Properties predicted by machine learning for real and hypothetical materials (not first-principles results):

When Ba₃ScRuAsO₄ (#129) is calculated with ML-r2SCAN, the slope of ln(magnetic moment) vs. ln(volume) is 1.66.

We ran ML-r2SCAN on MoMnGaC (#164) and found that its slope of ln(magnetic moment) vs. ln(volume) is 1.03.

When Re3FeCo4 (Amm2) is calculated with ML-r2SCAN, the slope of ln(magnetic moment) vs. ln(volume) is 2.26.

We ran ML-r2SCAN+rVV10 on MnNa₂F₆ (#2) and found that its slope of ln(magnetic moment) vs. ln(volume) is 0.05.